Every entry in this file is a machine-learned estimate of what the listed functional would return, not a calculated or measured result. Some random noise has been added.

For reference, the ML-DFT-HSE06 stepwise interstitial binding energy for Si containing an extra Li atom between lattice sites attached to a vacancy whose nearest neighbours include three Bi (remark: all defects neutral) is 1.1 eV.
The Eb (positive means attraction) for neutral defects for the gallium-bismuth pair (Ga_Si–Bi_N) in β-trisilicon tetranitride, according to ML-DFT-HSE06, is 2.1 eV.
Result for a single Cu interstitial at the plane of contact between TiN (rock salt) and Si(001) (remark: an idealized interface), ML-DFT-r2SCAN level, segregation energy per dopant atom: about -1.3 eV.
If you need the binding energy Eb for neutral pair from neutral constituents (positive if bound) for Ag on Ge's site next to Ba on Ge's site in zinc-blende SiGe (F-43m, an ordered alloy), ML-DFT-HSE06 gives about 1.0 eV.
System: the complex formed by interstitial Hf and interstitial Ta in cubic BAs; functional: ML-DFT-HSE06; pairing energy (neutral pair from neutral constituents, positive if bound): 1.6 eV.
The impurity-modified work of separation for the Al(111)/MgB-terminated aluminium diboride-type MgB2(10-14) interface after the addition of F at 10.7 atoms per nm² (remark: this method has passed no lab check, and failed one on pairs that react), according to ML-r2SCAN+rVV10, is about 0.8 J/m².
